Approximate values from a learned model for known or invented materials:

[ML-DFT-r2SCAN] crystalline La3TiN4 on amorphous Al2O3 with 4.5 O/nm² between them (remark: a learned potential made the glass): unrelaxed W_ad = 3.45 J/m2
[ML-DFT-r2SCAN] crystalline NbC gate on a-HfO2, with 4.5 O/nm² at the interface (remark: a learned potential made the glass): unrelaxed W_ad = 3.05 J/m2
[ML-DFT-r2SCAN] crystalline TiAlN2 gate on a-Al2O3, with 2 O/nm² at the interface (remark: a learned potential made the glass): unrelaxed W_ad = 3.33 J/m2
[ML-DFT-r2SCAN] Y3Au gate on a-Al2O3, with 7 O/nm² at the interface (remark: a learned potential made the glass): unrelaxed W_ad = 3.16 J/m2
[ML-DFT-r2SCAN] Sc3Ti gate on a-ZrO2 (remark: a learned potential made the glass): unrelaxed W_ad = 5.01 J/m2
[ML-DFT-r2SCAN] Sr3Nb on amorphous HfSiO4 (remark: a learned potential made the glass): unrelaxed W_ad = 2.68 J/m2
[ML-DFT-r2SCAN] Tc3Rh gate on a-ZrO2 (remark: a learned potential made the glass): unrelaxed W_ad = 2.46 J/m2
[ML-DFT-r2SCAN] largely disordered LuZr gate on a-HfO2, with 2 O/nm² at the interface (remark: a learned potential made the glass): unrelaxed W_ad = 4.39 J/m2
[ML-DFT-r2SCAN] crystalline Zn3V gate on a-HfO2, with 7 O/nm² at the interface (remark: a learned potential made the glass): unrelaxed W_ad = 2.91 J/m2
[ML-DFT-r2SCAN] Sr3Ir on amorphous ZrO2 (remark: a learned potential made the glass): unrelaxed W_ad = 2.72 J/m2
[ML-DFT-r2SCAN] Pt3Ga gate on a-HfSiO4 (remark: a learned potential made the glass): unrelaxed W_ad = 0.71 J/m2
[ML-DFT-r2SCAN] crystalline VIr gate on a-Al2O3 (remark: a learned potential made the glass): unrelaxed W_ad = 2.93 J/m2
[ML-DFT-r2SCAN] crystalline HfCaN2 gate on a-Al2O3 (remark: a learned potential made the glass): unrelaxed W_ad = 1.92 J/m2
[ML-DFT-r2SCAN] FeIr gate on a-ZrO2, with 7 O/nm² at the interface (remark: a learned potential made the glass): unrelaxed W_ad = 2.35 J/m2
[ML-DFT-r2SCAN] Ni3Au gate on a-SiO2 (remark: a learned potential made the glass): unrelaxed W_ad = 0.29 J/m2
[ML-DFT-r2SCAN] CaNb gate on a-ZrO2 (remark: a learned potential made the glass): unrelaxed W_ad = 3.26 J/m2